Machine-learned estimates follow: all values approximate what the named method would give, and none is a calculation or measurement. Some random noise has been added.

Our ML-predicted r2SCAN+rVV10 estimate of the relaxed work of separation (impurity left on the energetically preferred surface) for the Au (001)/baddeleyite-type HfO2 (-111) interface after the addition of 13.7 Mn atoms per square nanometre (remark: this method failed a lab check: a work of adhesion's change between two substrates) is 1.5 J/m^2.
In the case of CoAl (110) in contact with WSi-terminated W5Si3 (110) across an interface containing a sheet density of 2.2e14 N atoms per cm² (remark: this method has passed no lab check, and failed one on pairs that react), the work of separation after relaxation from ML-predicted r2SCAN+rVV10 is 3.4 J/m^2.
In the ML-predicted DFT (r2SCAN) description of the Ag (111)/IrO2 (100) interface after the addition of a sheet density of 9.9e14 C atoms per cm² (remark: not checked against measurements), the work of separation is about 0.1 J/m^2.
For Ru (0001) on OsO2 (110) with Cl at 1/2 monolayer coverage where the two meet (remark: this method has passed no lab check, and failed one on pairs that react), the relaxed work of separation expected from ML-predicted r2SCAN+rVV10 is 1.0 J/m^2.
Evaluating the work of separation after relaxation for Co (0001)/rutile-type TiO2 (100) with 11.1 atoms/nm² of F between film and substrate (remark: this method failed a lab check: a work of adhesion's change between two substrates) with ML-predicted r2SCAN+rVV10 gives 0.7 J/m^2.
Within ML-predicted DFT (r2SCAN), the relaxed separation energy per unit area for a film of Co (0001) on MgWO4 (010) with 0.38 ML of Cl at the interface (remark: not checked against measurements) comes to 0.1 J/m^2.
Our ML-predicted DFT (r2SCAN) estimate of the work of separation for Ag (111)/La2SiO5 (-101) with Cl at 0.55 monolayer coverage between film and substrate (remark: not checked against measurements) is about 0.54 J/m^2.
The value we adopt for the ML-predicted r2SCAN+rVV10 separation energy per unit area (after relaxation, impurity kept on the side that minimizes the energy) of Rh (111) on LiNbO3 (11-20) with a sheet density of 4.1e14 B atoms per cm² trapped beneath the film (remark: this method failed a lab check: a work of adhesion's change between two substrates) is 1.63 J/m^2.
The value we adopt for the ML-predicted r2SCAN+rVV10 relaxed separation energy per unit area of the Ir (111)/corundum-type Al2O3 (01-12) stack with F at an areal density of 4.1 nm^-2 between the layers (remark: this method failed a lab check: a work of adhesion's change between two substrates) is 1.4 J/m^2.
The entry for the Pt (111)/SnO2 (110) interface after the addition of 1.6 atoms/nm² of Cr (remark: this method failed a lab check: a work of adhesion's change between two substrates) records the ML-predicted r2SCAN+rVV10 work of separation after relaxation as about 2.05 J/m^2.
According to ML-predicted DFT (r2SCAN), the interfacial work of separation (both surfaces relaxed, impurity retained by the one that binds it more strongly) for Ni (001) bonded to O-terminated PtCoO2 (0001) with 1/2 ML of Mg in between (remark: not checked against measurements) equals about 3.2 J/m^2.
For a system consisting of Co (0001) in contact with Al-terminated V2AlC (0001) across an interface containing 6.0e14 atoms/cm² of N (remark: not checked against measurements), the ML-predicted DFT (r2SCAN) work of adhesion (energy per area to part the interface into relaxed surfaces, leaving the impurity where the energy is lower) is 3.23 J/m^2.
For a film of TiAl (101) on baddeleyite-type HfO2 (-111) with Cl impurities at 9.9e14 cm⁻² at the interface (remark: not checked against measurements), we find the ML-predicted DFT (r2SCAN) work of separation (relaxed, with the impurity staying on whichever surface gives the lower energy) to be 0.1 J/m^2.
